Surrogate-model predictions

Calculations on the face-centered cubic Ag(111)/hexagonal Ta2GaC(0001) interface with ML-estimated r2SCAN+rVV10 yield a work per unit area to separate the interface into two free surfaces of 3.3 J m⁻².
Calculations on the rhombohedral Ti8C5(01-12)/rhombohedral KLaS2(10-14) interface with ML-estimated r2SCAN+rVV10 (remark: this method failed a lab check: work of separation) yield a work per unit area to separate the interface into two free surfaces of 0.89 J m⁻².
Calculations on the hexagonal CaAgP(0001)/cubic Rb2TeCl6(111) interface with ML-estimated r2SCAN+rVV10 yield a work per unit area to separate the interface into two free surfaces of 0.84 J m⁻².
With ML-estimated r2SCAN+rVV10, we obtain for Fm-3m Pd(100) on P63/mmc Os(10-11) a work per unit area to separate the interface into two free surfaces of 5.07 J m⁻².
With ML-estimated r2SCAN+rVV10, we obtain for R3m NiS(11-20) on Fm-3m KCl(100) (remark: this method failed a lab check: work of separation) a work per unit area to separate the interface into two free surfaces of 0.28 J m⁻².
With ML-estimated r2SCAN+rVV10, we obtain for P63/mmc Ti2AlN(0001) on P-62m NaO(0001) (remark: this method failed a lab check: work of separation) a work per unit area to separate the interface into two free surfaces of 2.95 J m⁻².
Calculations on the hexagonal WC(10-10)/tetragonal NbAs(001) interface with ML-estimated r2SCAN+rVV10 yield a work per unit area to separate the interface into two free surfaces of 5.07 J m⁻².
Calculations on the orthorhombic perovskite BaPbO3(110)/4H SiC(0001)B interface with ML-estimated r2SCAN+rVV10 yield a work per unit area to separate the interface into two free surfaces of 3.46 J m⁻².
With ML-estimated r2SCAN+rVV10, we obtain for Cmcm YGe3(001) on R-3m RbDyO2(0001) (remark: this method failed a lab check: work of separation) a work per unit area to separate the interface into two free surfaces of 0.35 J m⁻².
Calculations on the cubic Laves phase LuIr2(111)/hexagonal Co(0001) interface with ML-estimated r2SCAN+rVV10 yield a work per unit area to separate the interface into two free surfaces of 3.81 J m⁻².
With ML-estimated r2SCAN+rVV10, we obtain for the rhombohedral MoS2(0001)/trigonal MgBr2(0001) interface a work per unit area to separate the interface into two free surfaces of 0.22 J m⁻².
Calculations on the hexagonal NbN(10-10)/Mn5Si3-type Y5Si3(10-10) interface with ML-estimated r2SCAN+rVV10 yield a work per unit area to separate the interface into two free surfaces of 2.91 J m⁻².